Estimates from a network trained on simulations for known or invented materials (not calculations)

BeCoSi8(100) slab in Aem2
functional: ML-r2SCAN
E_surf: 1.3 J/m²

Li4Ta2O7(001) slab in P-1
functional: ML-r2SCAN+rVV10
ionization potential (IP): 6.6 eV

ScTaO4 in I4/m
functional: ML-r2SCAN+rVV10
shear modulus G: 36 GPa

Cs3PaU2O9(01-11) slab in P-3m1
functional: ML-r2SCAN+rVV10
ionization potential (IP): 2.6 eV

P4/mmm TiAl(001) on R-3m CdCl2(0001)
functional: ML-r2SCAN+rVV10 with HSE06 band edges
remark: this method failed a lab check
electron Schottky barrier: 0.5 eV

amorphous Ta56P27Si17 oxide
functional: ML-r2SCAN+rVV10
remark: a learned potential made the glass
density (d): 5.2 g cm⁻³

Np2H4S in R-3m
functional: ML-r2SCAN
formation energy from the elements: -1.0 eV/atom

Dy4SnO3 in Amm2
functional: ML-r2SCAN
formation energy from the elements: -2.7 eV/atom

CdPdF6 in R-3
functional: ML-r2SCAN
hole eff. mass: 4 m_0

MgCd3Te4 in P-43m, fluorine dopant on a tellurium site
functional: an ML model of the study of a defect (r2SCAN+rVV10, against HSE06's band edges, with one trapped carrier's self-interaction removed)
remark: further charges may be stable
defect formation energy at mid-gap under the most favorable growth conditions: 2.0 eV

Mn3Ir(110) slab in Pm-3m
functional: ML-r2SCAN
WF: 4.1 eV

hexagonal LaZn5(10-10)/cubic La2O3(110)
functional: ML-r2SCAN+rVV10
remark: this method failed a lab check
ideal work of separation (W_sep): 1.6 J/m²

rutile-structured MgF2(101) with a TiAl(101) overlayer
functional: ML-r2SCAN+rVV10 with HSE06 band edges
electron Schottky barrier: 2.7 eV

a-Al0.62B0.32Si0.06O1.53
functional: ML-r2SCAN with HSE06's shift
remark: a learned potential made the glass; this method failed a lab check
estimated optical band gap (Tauc): 6.4 eV

CdS/Hg0.5Zn0.1875Cd0.3125Se on Zn0.375Cd0.625Se(001)
functional: ML-HSE06 + SOC
remark: this method failed a lab check
VBM of CdS relative to Hg0.5Zn0.1875Cd0.3125Se: -0.8 eV

Ti2GaO in P63/mmc, migration of the oxygen interstitial, path: the easiest
functional: ML-r2SCAN on a learned potential's paths
activation energy for migration: 1.0 eV